Estimates, from a fitted model

ML-estimated highest phonon frequency [cm^-1]
F2 is 1100
ScAsS4 is 450
Ru0.97Ni0.03In2 is 240
BaLi2C is 630
YbRh2Ge2 is 290
Yb0.6Sm0.4AgO2 [R-3m] is 620
Gd2MnIrO6 [P21/c] is 640
Na0.05Ag0.95Br is 120
NaAuC2N2 [C2/c] is 2200
Eu2Ta2S7 is 380
La0.98Ce0.02I3 [Cmcm] is 140
CuS2Cl is 430
Al3TlCl12 is 510
Te2PtBr is 180
CsClF6 is 680
Yb0.6Li0.4H1.92 is 1400